Neither calculated nor measured, every value below is a machine-learned model's estimate of what the named method would find. Some random noise has been added.

Next is a single Cr interstitial directly beside an interstitial Zn atom in SiGe (F-43m), where ML-predicted HSE06 puts the binding energy (neutral pair relative to its separate neutral parts, positive if bound) at about 0.9 eV.
For reference, the ML-predicted r2SCAN segregation energy per dopant atom for the Zr5Ge3 (Mn5Si3 type)/Si(001) heterointerface hosting one Fe atom in an interstitial position (remark: an idealized interface) is -2.1 eV.
We consider a single H interstitial paired with Al on the In sublattice at nearest-neighbour distance in bixbyite In2O3 (remark: all defects neutral), for which the ML-predicted HSE06 pairwise binding energy is 0.8 eV.
Entry for Al at an interstitial site as a nearest neighbour of Be at a site normally held by B in zinc-blende BAs: ML-predicted HSE06 association energy (energy released on pairing, with all species neutral) = 3.14 eV.
Checked the ML-predicted HSE06 binding energy (separated minus paired, all defects neutral) for CdTe (F-43m) containing Pt on the Cd sublattice and S occupying one Te site as nearest neighbours and got about 0.3 eV.
Density functional theory with ML-predicted r2SCAN puts the best-site segregation energy (interface minus semiconductor interior) for an interstitial H atom at the buried interface of amorphous Si0.7Ge0.3O2-covered Si(001) (remark: an idealized interface; a learned potential made the glass) at about -1.9 eV.
Result for a vacancy with one B and one Sb on neighbouring lattice sites in silicon (remark: all defects neutral), ML-predicted HSE06 level, overall binding energy: about 2.5 eV.
Within the ML-predicted HSE06 approximation, the pair binding strength (energy by which the neutral pair lies below its separate neutral constituents) for the Fe interstitial and substitutional Co on the Ge site side by side in Ge takes the value about 1.32 eV.
Question: For substitutional Mg on the Zr site immediately neighbouring a single B interstitial in monoclinic ZrO2 (remark: all defects neutral), what is the defect-pair binding energy in ML-predicted HSE06? Answer: 6.64 eV.
Modelling a vacancy whose nearest neighbours include one Ge and two In in Si with ML-predicted HSE06, one finds that the overall cluster binding energy (all species neutral, positive when more stable than the fully separated parts) is 3.93 eV.
In the case of the Cd-on-Ge substitution directly beside the O interstitial in SiGe, ordered as zinc blende (the real alloy is random), the pair binding energy (neutral charge states, negative if unbound) from ML-predicted HSE06 is 1.4 eV.
In the ML-predicted HSE06 description of the nearest-neighbour pair of one Na atom in an interstitial position and a substitutional Zr atom in germanium, the pair binding energy (neutral charge states, negative if unbound) is 0.5 eV.
For Co(0001) on corundum-type In2O3(01-12) with 2/3 ML of H trapped beneath the film (remark: this method failed a lab check: a work of adhesion's change between two substrates), the film-substrate work of separation (including relaxation, with the impurity remaining on the surface where it is more stable) expected from ML-predicted r2SCAN+rVV10 is 1.1 J/m2.
Applied to a single Be atom replacing Ti adjacent to the Cl_i defect in anatase TiO2, ML-predicted HSE06 gives the pairing energy (isolated neutral defects minus neutral pair, positive if bound) as 2.7 eV.
Turning to the Zn4V cluster in Si with a single Pd interstitial attached, the ML-predicted HSE06 neutral-interstitial binding energy amounts to 1.99 eV.
